{"compound": "CrSnTe", "space_group": "R-3m", "method": "ML-r²SCAN+rVV10", "shear modulus G [GPa]": 16.5}
{"compound": "C11H19NO5", "space_group": "P4_332", "method": "ML-r²SCAN+rVV10 and HSE06", "static relative permittivity": 3.62}
{"compound": "Li2O2Pd", "space_group": "Immm", "system": "N substituting for O", "method": "ML-HSE06", "remark": "further charges may be stable", "(0/1-) thermodynamic transition level above the valence band edge [eV]": 2.10}
{"compound": "interface between crystalline Sr3RhN4 and amorphous Al2O3", "method": "ML-r²SCAN", "remark": "a learned potential made the glass; this method failed a lab check", "effective gate work function φm,eff [eV]": 3.56}
{"compound": "CaGeH2LaSi", "space_group": "P4/mmm", "system": "(001) slab", "method": "ML-r²SCAN", "surface energy [J/m^2]": 0.76}
{"compound": "Cs2O6SrTi2", "space_group": "I4/mmm", "system": "(001) slab", "method": "ML-r²SCAN+U+rVV10", "valence band maximum below the vacuum level [eV]": 2.66}
{"compound": "C2/c Nb2O5(100) contacted by Fd-3m LaMg2(111)", "method": "ML-r²SCAN+rVV10 with HSE06 band edges", "remark": "this method failed a lab check", "n-SBH [eV]": 0.16}
{"compound": "a-As0.57Te0.32Se0.11", "method": "ML-r²SCAN+rVV10", "remark": "a learned potential made the glass", "elastic modulus [GPa]": 20.4}
{"compound": "a-Ge0.41Se0.34Te0.16Ga0.09", "method": "ML-r²SCAN+rVV10", "remark": "a learned potential made the glass", "ΔE_form [eV atom⁻¹]": -0.14}
{"compound": "amorphous silicon strontium tantalum aluminum oxynitride (Si0.42Sr0.28Ta0.16Al0.14O1.195N0.357)", "method": "ML-r²SCAN", "remark": "a learned potential made the glass", "energy of formation per atom [eV atom⁻¹]": -2.62}
{"compound": "AgTe", "space_group": "Pmmn", "method": "ML-r²SCAN+D4", "E_f [eV atom⁻¹]": -0.02}
{"compound": "BaSi/O-terminated diamond(001) stack", "method": "ML-r²SCAN", "interfacial energy γ [J/m^2]": -3.95}
{"compound": "CaGa2I2Cl6", "space_group": "P-3", "method": "ML-r²SCAN+rVV10", "hole mass [m_e]": 6.0}
{"compound": "CsIn7S9", "space_group": "Pmmn", "method": "ML-PBEsol", "shear modulus G [GPa]": 15.1}
{"compound": "RhPtSn4", "space_group": "P4/mmm", "system": "(102) surface", "method": "ML-r²SCAN", "vacuum work function [eV]": 4.48}
{"compound": "Sr(111) deposited on W5Si3-type Mo5Si3(101)", "method": "ML-r²SCAN+rVV10", "remark": "this method failed a lab check", "interfacial cleavage energy [J/m^2]": 2.12}
{"compound": "FLiO4PV", "space_group": "P-1", "method": "ML-HSE06", "estimated electronic band gap [eV]": 3.11}
{"compound": "film of F-43m GaAs(100) on Pnma LaInO3(100)", "method": "ML-r²SCAN+rVV10 with HSE06 band edges", "valence-band offset (film minus the substrate) [eV]": 2.94}
{"compound": "Bi9Cr5La6Te30", "space_group": "P1", "method": "ML-r²SCAN", "bulk modulus K [GPa]": 30.4}
{"compound": "In0.875Ga0.125As/Al0.125Ga0.875As0.375Sb0.625 heterojunction (substrate: InP(001))", "method": "ML-HSE06+SOC", "remark": "this method failed a lab check", "valence-band offset (first layer minus the second layer) [eV]": -0.35}
{"compound": "La2CoSi3", "space_group": "Fmmm", "method": "ML-r²SCAN", "ρ(300 K) [μΩ-cm]": 90}
{"compound": "PdZr2", "space_group": "I4/mcm", "method": "ML-r²SCAN", "ρ(300 K) [μΩ-cm]": 106}
{"compound": "a-S0.65Si0.25Ge0.1", "method": "an ML model of a learned potential", "ρ [g cm⁻³]": 1.82}
{"compound": "In0.3125Al0.6875As0.375P0.625/In0.5Al0.5As heterojunction (substrate: In0.5625Al0.4375As(001))", "method": "ML-HSE06+SOC", "remark": "this method failed a lab check", "valence-band offset (first layer minus the second layer) [eV]": -0.14}